Machine-learning estimates, not calculations

compound  symmetry  case  theory  remark  result
diamond cubic silicon  -  Ag–Sn complex (AgSi–SnSi)  ML-estimated DFT-HSE06  shallow levels aren't counted  transition level above valence band (+1/0) 0.2 eV
α-quartz silicon dioxide  -  As–Ca complex (AsSi–CaSi)  ML-predicted DFT-HSE06  shallow levels aren't counted  transition level above valence band (-1/-3) 6.27 eV
cubic boron nitride  -  C at an interstitial site neighboring a Zn-for-B substitution  surrogate DFT-HSE06  shallow levels aren't counted  transition level above valence band (-2/-3) 5.33 eV
β-silicon carbide  -  complex formed by a vanadium substitutional on C and an interstitial Li atom  ML-predicted DFT-HSE06  shallow levels aren't counted  transition level above valence band (+2/+1) 1.36 eV
o-hafnia  Pca21  Be–vacancy complex (BeHf–VHf)  estimated DFT-HSE06  shallow levels aren't counted  transition level above valence band (-1/-2) 1.74 eV
diamond-cubic Ge  Fd-3m  Cl on Ge's site next to P on Ge's site  estimated DFT-HSE06  shallow levels aren't counted  transition level above valence band (+2/+1) 0.3 eV
HfZrO4  Pc  interstitial F next to interstitial F, an ordered alloy  ML-estimated DFT-HSE06  shallow levels aren't counted  transition level above valence band (0/-2) 1.67 eV
zinc-blende gallium(III) arsenide  -  C–Na complex (C_Ga–Na_i)  surrogate DFT-HSE06  shallow levels aren't counted  transition level above valence band (+2/0) 0.81 eV
baddeleyite (zirconium dioxide)  -  Nb–K complex (Nb_Zr–K_i)  estimated DFT-HSE06  shallow levels aren't counted  transition level above valence band (+2/+1) 3.59 eV
zinc-blende ZnS  -  Na–Se complex (NaZn–SeS)  ML-DFT-HSE06  shallow levels aren't counted  transition level above valence band (+1/0) 0.1 eV
β-gallium(III) oxide  C2/m  Cu–Si complex (CuGa–SiO)  estimated DFT-HSE06  shallow levels aren't counted  transition level above valence band (-1/-2) 3.68 eV
zinc-blende gallium antimonide  F-43m  vacancy–Fe complex (Vac_Ga–Fe_i)  ML-DFT-HSE06  shallow levels aren't counted  transition level above valence band (0/-1) 0.1 eV
sinoite (disilicon dinitride oxide)  -  Ba–vacancy complex (BaSi–VO)  surrogate DFT-HSE06  shallow levels aren't counted  transition level above valence band (+1/0) 1.3 eV
anatase titania  I41/amd  As–H complex (As_O–H_i)  estimated DFT-HSE06  shallow levels aren't counted  transition level above valence band (+4/+2) 2.27 eV
magnesia  Fm-3m  Ag–N complex (AgMg–NO)  estimated DFT-HSE06  shallow levels aren't counted  transition level above valence band (+3/+2) 0.56 eV
θ-Al2O3  C2/m  B on Al's site next to Si on Al's site  ML-predicted DFT-HSE06  shallow levels aren't counted  transition level above valence band (+2/+1) 0.11 eV
wurtzite aluminum nitride  P63mc  La–Mg complex (LaAl–MgAl)  ML-predicted DFT-HSE06  shallow levels aren't counted  transition level above valence band (+1/0) 0.48 eV
rhombohedral LaAlO3  R-3c  Ba on La's site next to C on O's site  ML-DFT-HSE06  shallow levels aren't counted  transition level above valence band (+5/+3) 2.04 eV
rutile GeO2  P42/mnm  Be on Ge's site next to Zn on Ge's site  ML-predicted DFT-HSE06  shallow levels aren't counted  transition level above valence band (-2/-3) 2.05 eV
zirconium orthosilicate  I41/amd  Ge–Nb complex (GeZr–NbZr)  ML-predicted DFT-HSE06  shallow levels aren't counted  transition level above valence band (+1/0) 3.84 eV
IGZO  P2/m  Li–W complex (LiGa–WIn), ordered mixed crystal  ML-predicted DFT-HSE06  shallow levels aren't counted  transition level above valence band (+2/+1) 0.22 eV
molybdenite (molybdenum disulphide)  P63/mmc  Be–vacancy complex (BeMo–VS)  ML-estimated DFT-HSE06  shallow levels aren't counted  transition level above valence band (-2/-3) 1.33 eV
2H-tungsten disulphide  P63/mmc  Ag–vacancy complex (AgW–VS)  surrogate DFT-HSE06  shallow levels aren't counted  transition level above valence band (-1/-2) 1.06 eV
wurtzite gallium(III) nitride  P63mc  Be–Mn complex (Be_i–Mn_i)  surrogate DFT-HSE06  shallow levels aren't counted  transition level above valence band (+3/+2) 1.32 eV